Estimated by a model fitted to DFT

Within surrogate r2SCAN+rVV10, Pm-3m SrHg(100) on Pnma LaInO3(100) (remark: this method failed a lab check: work of separation) is found to have an ideal work of separation of 1.77 J/m2.
a hexagonal CuScO₂(10-10)/antifluorite Na₂O(110) junction was studied in surrogate r2SCAN+rVV10, where its ideal work of separation equals 1.05 J/m2.
a hexagonal Pt₂Ge(10-10)/L12 Ni₃Si(110) junction was studied in surrogate r2SCAN+rVV10, where its ideal work of separation equals 3.88 J/m2.
a zinc-blende AgI(110)/trigonal Si₃N₄(10-10) junction was studied in surrogate r2SCAN+rVV10, where its ideal work of separation equals 0.52 J/m2.
Pm-3m YAg(110) on Fd-3m YRh2(111) was studied in surrogate r2SCAN+rVV10, where its ideal work of separation equals 2.82 J/m2.
the δ-MoN-structured MoN(10−11)–Pt₃Sn(111) interface was studied in surrogate r2SCAN+rVV10 (remark: this method has passed no lab check, and failed one on pairs that react), where its ideal work of separation equals 2.74 J/m2.
Fm-3m HgF2(100) on C2/m Sb2AsS2(20-1) was studied in surrogate r2SCAN+rVV10, where its ideal work of separation equals 0.66 J/m2.
Within surrogate r2SCAN+rVV10, a B1 HoS(100)/orthorhombic CrB(111) junction is found to have an ideal work of separation of 2.03 J/m2.
Within surrogate r2SCAN+rVV10, a body-centered cubic Li(111)/trigonal Pr₂O₃(0001) junction (remark: this method failed a lab check: work of separation) is found to have an ideal work of separation of 1.04 J/m2.
a TiAl3-type NbGa₃(001)/tetragonal HfH₂(112) junction was studied in surrogate r2SCAN+rVV10, where its ideal work of separation equals 2.32 J/m2.
Within surrogate r2SCAN+rVV10, a tetragonal TiAl(001)/cubic InP(100) junction (remark: this method failed a lab check: work of separation) is found to have an ideal work of separation of 3.8 J/m2.
an orthorhombic PtGe₂(110)/hexagonal Sc₂O₂S(0001) junction was studied in surrogate r2SCAN+rVV10 (remark: this method failed a lab check: work of separation), where its ideal work of separation equals 0.39 J/m2.